Compound, Functional, Remark, Effective work function [eV]
Co3Mn on amorphous HfSiO4, ML-r2SCAN, a learned potential made the glass; this method failed a lab check, 4.44
a-ZrO2 with a Ca3Ru metal gate, ML-r2SCAN, a learned potential made the glass; this method failed a lab check, 3.55
a-Al2O3 with a Cd3La metal gate, ML-r2SCAN, a learned potential made the glass; this method failed a lab check, 3.48
a-Al2O3 with a largely disordered BaTa metal gate, ML-r2SCAN, a learned potential made the glass; this method failed a lab check, 3.08
a-HfO2 with a crystalline W3VC4 metal gate, ML-r2SCAN, a learned potential made the glass; this method failed a lab check, 4.31
a-ZrO2 with a crystalline ZrAlC2 metal gate, ML-r2SCAN, a learned potential made the glass; this method failed a lab check, 3.66
a-ZrO2 with a crystalline V3MoC4 metal gate, ML-r2SCAN, a learned potential made the glass; this method failed a lab check, 4.26
Pt3Ca on amorphous Al2O3, ML-r2SCAN, a learned potential made the glass; this method failed a lab check, 3.94
a-Al2O3 with a FeRe metal gate, ML-r2SCAN, a learned potential made the glass; this method failed a lab check, 4.37
Ti3Be on amorphous HfSiO4, ML-r2SCAN, a learned potential made the glass; this method failed a lab check, 3.93
crystalline Ti3HfC4 on amorphous ZrO2, ML-r2SCAN, a learned potential made the glass; this method failed a lab check, 4.65
"a-Al2O3 with a crystalline Zr3TaN4 metal gate, interfacial oxygen 7 nm⁻²", ML-r2SCAN, a learned potential made the glass; this method failed a lab check, 4.71
"a-HfO2 with a Ca3Mn metal gate, interfacial oxygen 4.5 nm⁻²", ML-r2SCAN, a learned potential made the glass; this method failed a lab check, 3.32
"a-HfO2 with a crystalline WZr metal gate, interfacial oxygen 2 nm⁻²", ML-r2SCAN, a learned potential made the glass; this method failed a lab check, 3.69
a-ZrO2 with a Ti3La metal gate, ML-r2SCAN, a learned potential made the glass; this method failed a lab check, 3.59
"a-Al2O3 with a largely disordered AgPb metal gate, interfacial oxygen 7 nm⁻²", ML-r2SCAN, a learned potential made the glass; this method failed a lab check, 5.16
"a-Al2O3 with a crystalline TaC metal gate, interfacial oxygen 7 nm⁻²", ML-r2SCAN, a learned potential made the glass; this method failed a lab check, 4.41
a-ZrO2 with a PdIr metal gate, ML-r2SCAN, a learned potential made the glass; this method failed a lab check, 4.74
"a-ZrO2 with a Mo metal gate, interfacial oxygen 4.5 nm⁻²", ML-r2SCAN, a learned potential made the glass; this method failed a lab check, 4.23
a-ZrO2 with a crystalline W3TiN4 metal gate, ML-r2SCAN, a learned potential made the glass; this method failed a lab check, 3.81
"a-ZrO2 with a crystalline Mo3AlN4 metal gate, interfacial oxygen 2 nm⁻²", ML-r2SCAN, a learned potential made the glass; this method failed a lab check, 4.10
a-SiO2 with a crystalline TaN metal gate, ML-r2SCAN, a learned potential made the glass; this method failed a lab check, 4.78
a-SiO2 with a ScTa metal gate, ML-r2SCAN, a learned potential made the glass; this method failed a lab check, 3.35
"a-ZrO2 with a largely disordered AgMn metal gate, interfacial oxygen 2 nm⁻²", ML-r2SCAN, a learned potential made the glass; this method failed a lab check, 4.26